Estimates from a network trained on simulations for real and hypothetical materials.

rhombohedral ErOCl (space group R-3m, #166) by ML-HSE06 (remark: 4f levels left out) -> estimated band-gap energy 5.9 eV
LiMgZnAlTe4 (space group I-4), (110) surface by ML-r2SCAN+rVV10 -> surface energy σ 0.5 J/m2
largely disordered Be3W on amorphous HfO2 by ML-r²SCAN (remark: a learned potential made the glass) -> unrelaxed W_sep 3.5 J/m2
a-Sn0.73Si0.15Ga0.12Ox by ML-r2SCAN+rVV10 (remark: a learned potential made the glass) -> energy of formation -1.9 eV/atom
amorphous Si40La36Al24 oxide by ML-r²SCAN (remark: a learned potential made the glass) -> ΔEf -3.3 eV/atom
orthorhombic ordered Ba7.5Ca1.5HgTe10 (space group Cmmm, #65), (010) face by ML-r²SCAN -> IP 4.4 eV
cubic La7Tl (space group Fm-3m, #225) by ML-r²SCAN -> shear modulus G 17 GPa
monoclinic Hf3NiPt2 (space group C2/c, #15) by ML-r²SCAN -> E_form -0.9 eV/atom